Estimated by a model fitted to DFT

At the ML-r2SCAN+rVV10 level, TiO₂(100) (rutile type) covered by Ir(111) (remark: this method failed a lab check: a work of adhesion's change between two substrates) shows an interfacial work of separation of 0.98 J/m2. According to ML-r2SCAN+rVV10, Pm-3m YAg(110) on P-62m NaO(10-10) (remark: this method failed a lab check: work of separation) has an interfacial work of separation of 3.1 J/m2. According to ML-r2SCAN+rVV10, β-Ta₂N(0001) on top of cubic PbSe(100) (remark: this method failed a lab check: work of separation) has an interfacial work of separation of 2.65 J/m2. According to ML-r2SCAN+rVV10, Fm-3m HfB12(111) on Cmce Ga(001) has an interfacial work of separation of 2.41 J/m2. According to ML-r2SCAN+rVV10, hexagonal Al₅C₃N(0001) on top of trigonal SnSe₂(0001) has an interfacial work of separation of 0.38 J/m2. According to ML-r2SCAN+rVV10, α-Al(100) on top of TiSi₂(001) (Cmcm) has an interfacial work of separation of 2.36 J/m2. At the ML-r2SCAN+rVV10 level, kagome CoSn(10-10) on top of orthorhombic RuP₂(010) (remark: this method failed a lab check: work of separation) shows an interfacial work of separation of 3.16 J/m2. At the ML-r2SCAN+rVV10 level, Fm-3m MgO(100) on P-3m1 La2O2Se(01-11) shows an interfacial work of separation of 0.57 J/m2. According to ML-r2SCAN+rVV10, P63/mmc BN(0001) on Pnnm RuSb2(010) has an interfacial work of separation of 0.35 J/m2. According to ML-r2SCAN+rVV10, rhombohedral Pt₂Te₃(0001) on top of cubic Nb₃Ge(100) has an interfacial work of separation of 2.14 J/m2. According to ML-r2SCAN+rVV10, I41md NbP(001) on P63/mmc Zr(10-10) has an interfacial work of separation of 4.45 J/m2. At the ML-r2SCAN+rVV10 level, P4/mmm FePt(100) on F-43m GaAs(100) (remark: this method failed a lab check: work of separation) shows an interfacial work of separation of 2.55 J/m2. At the ML-r2SCAN+rVV10 level, cubic YB₆(110) on top of tetragonal Nd₂O₂Te(103) (remark: this method failed a lab check: work of separation) shows an interfacial work of separation of 1.43 J/m2. At the ML-r2SCAN+rVV10 level, tetragonal NbPd₃(001) on top of tetragonal ZnF₂(100) (remark: this method failed a lab check: work of separation) shows an interfacial work of separation of 1.69 J/m2. According to ML-r2SCAN+rVV10, A15 Nb₃Au(100) on top of rock-salt KF(100) (remark: this method failed a lab check: work of separation) has an interfacial work of separation of 0.94 J/m2. At the ML-r2SCAN+rVV10 level, Im-3m Nb(110) on Pm-3n Nb3Ge(110) shows an interfacial work of separation of 4.2 J/m2. At the ML-r2SCAN+rVV10 level, rock-salt LiF(100) on top of half-Heusler NdPdBi(110) shows an interfacial work of separation of 0.45 J/m2. According to ML-r2SCAN+rVV10, P-31c Ti3O(10-11) on Fm-3m Al(110) has an interfacial work of separation of 3.75 J/m2. At the ML-r2SCAN+rVV10 level, bcc K(100) on top of orthorhombic Na₂PtO₂(001) (remark: this method failed a lab check: work of separation) shows an interfacial work of separation of 0.41 J/m2. At the ML-r2SCAN+rVV10 level, P3121 GaPO4(10-10) on P42/mnm ZnF2(100) shows an interfacial work of separation of 0.85 J/m2. According to ML-r2SCAN+rVV10, orthorhombic Pd₇Se₄(110) on top of fluorite-type DyH₂(111) has an interfacial work of separation of 2.35 J/m2. At the ML-r2SCAN+rVV10 level, cubic TaN(100) on top of cubic Cu₃TaSe₄(110) (remark: this method failed a lab check: work of separation) shows an interfacial work of separation of 0.94 J/m2. According to ML-r2SCAN+rVV10, L12 Ni₃Si(100) on top of cubic BN(110) (remark: this method failed a lab check: work of separation) has an interfacial work of separation of 2.62 J/m2. According to ML-r2SCAN+rVV10, Pnma NiSi(001) on P4/nmm Ba2OTe(001) (remark: this method failed a lab check: work of separation) has an interfacial work of separation of 0.89 J/m2. At the ML-r2SCAN+rVV10 level, cubic CoAl(110) on top of trigonal HfTe₂(0001) shows an interfacial work of separation of 0.82 J/m2. At the ML-r2SCAN+rVV10 level, D022 NbGa₃(112) on top of hexagonal MgB₂(0001) shows an interfacial work of separation of 3.84 J/m2. At the ML-r2SCAN+rVV10 level, C15 MgCu₂(110) on top of C40 NbGe₂(10-10) shows an interfacial work of separation of 3.11 J/m2. At the ML-r2SCAN+rVV10 level, β-Mo₂N(001) on top of cubic La(110) shows an interfacial work of separation of 2.62 J/m2. At the ML-r2SCAN+rVV10 level, TaN(11-20) (P-6m2) on top of fcc Pb(110) shows an interfacial work of separation of 2.1 J/m2. At the ML-r2SCAN+rVV10 level, F-43m ZnSe(110) on I4/mmm Sr3Ti2O7(001) shows an interfacial work of separation of 0.63 J/m2. According to ML-r2SCAN+rVV10, cubic ZrRh₃(100) on top of cubic LaPt₂(111) has an interfacial work of separation of 3.93 J/m2. According to ML-r2SCAN+rVV10, tetragonal Mo₅Si₃(110) on top of cubic RuSi(100) (remark: this method failed a lab check: work of separation) has an interfacial work of separation of 4.08 J/m2.